Within ML-r2SCAN meta-GGA, Y2Ir3Mg in R-3m is found to have an elastic stiffness constant C12 of 107 GPa.
Within ML-r2SCAN meta-GGA, Pt2CuGe in Cmcm is found to have an elastic stiffness constant C12 of 163 GPa.
HfCuAs2 in P4/nmm was studied in ML-r2SCAN meta-GGA, where its elastic stiffness constant C12 equals 90 GPa.
Within ML-r2SCAN+U, MgMn2(PO4)2 in P-1 is found to have an elastic stiffness constant C12 of 66 GPa.
HoTiO3Cl in C2/m was studied in ML-r2SCAN+rVV10, where its elastic stiffness constant C12 equals 77 GPa.
Within ML-r2SCAN meta-GGA, CrCoSi2 in P4/mmm is found to have an elastic stiffness constant C12 of 154 GPa.
Sc3Pd2Co7 in R-3m was studied in ML-r2SCAN meta-GGA, where its elastic stiffness constant C12 equals 124 GPa.
Within ML-r2SCAN meta-GGA, Ba4Ti4AlSi3Ag3 in C2 is found to have an elastic stiffness constant C12 of 32 GPa.
PtTa2O6 in Cm was studied in ML-r2SCAN+U, where its elastic stiffness constant C12 equals 116 GPa.
ScMn6As4 in P-6m2 was studied in ML-r2SCAN meta-GGA, where its elastic stiffness constant C12 equals 40 GPa.
Within ML-r2SCAN meta-GGA, La2Al3Ge2 in C2/m is found to have an elastic stiffness constant C12 of 44 GPa.
Within ML-r2SCAN meta-GGA, FeRh3Pd2 in P4/mmm is found to have an elastic stiffness constant C12 of 139 GPa.
Ir6Hf2Sn3B2 in P-62m was studied in ML-r2SCAN meta-GGA, where its elastic stiffness constant C12 equals 145 GPa.
Within ML-r2SCAN+rVV10, ZnSnSiO5 in Pnma is found to have an elastic stiffness constant C12 of 86 GPa.
IrY2S3 in P-3m1 was studied in ML-r2SCAN meta-GGA, where its elastic stiffness constant C12 equals 72 GPa.
Within ML-r2SCAN meta-GGA, Ni7Te in P1 is found to have an elastic stiffness constant C12 of 129 GPa.
Na2Sc2Mn2Sb2Se9 in P21/m was studied in ML-r2SCAN+rVV10, where its elastic stiffness constant C12 equals 26 GPa.
W3In5 in Ima2 was studied in ML-r2SCAN meta-GGA, where its elastic stiffness constant C12 equals 75 GPa.
Ba4As2ICl in P63mc was studied in ML-r2SCAN+rVV10, where its elastic stiffness constant C12 equals 20 GPa.
Within ML-r2SCAN meta-GGA, Ba6RhAu2 in P2/m is found to have an elastic stiffness constant C12 of 11 GPa.
Within ML-r2SCAN meta-GGA, Ti2W8Mn5 in P42/mnm is found to have an elastic stiffness constant C12 of 139 GPa.
Within ML-r2SCAN+rVV10, C7H3N2AgO6 in P3121 is found to have an elastic stiffness constant C12 of 20 GPa.
Within ML-r2SCAN meta-GGA, BaHf3Ti5N7 in P-42m is found to have an elastic stiffness constant C12 of 112 GPa.
Within ML-r2SCAN meta-GGA, As2CoVO7 in P-1 is found to have an elastic stiffness constant C12 of 54 GPa.
Within ML-r2SCAN+rVV10, calcium monophosphide in Pbca is found to have an elastic stiffness constant C12 of 33 GPa.
Within ML-r2SCAN meta-GGA, Ca3Mg7Zn2 in R-3m is found to have an elastic stiffness constant C12 of 21 GPa.
Within ML-r2SCAN+U+rVV10 and HSE06, CoMnTe2 in P-4m2 is found to have an elastic stiffness constant C12 of 15 GPa.
Within ML-r2SCAN+rVV10, La5InTe8 in I-4 is found to have an elastic stiffness constant C12 of 26 GPa.
Within ML-r2SCAN meta-GGA, Ta2Mn3Ni in P63/mmc is found to have an elastic stiffness constant C12 of 78 GPa.
Ca6Ge2Sn7 in C2/m was studied in ML-r2SCAN meta-GGA, where its elastic stiffness constant C12 equals 29 GPa.
Sr3Te2W4I2O24 in P-1 was studied in ML-r2SCAN meta-GGA, where its elastic stiffness constant C12 equals 31 GPa.
CeAsO3 in P21/m was studied in ML-r2SCAN meta-GGA, where its elastic stiffness constant C12 equals 66 GPa.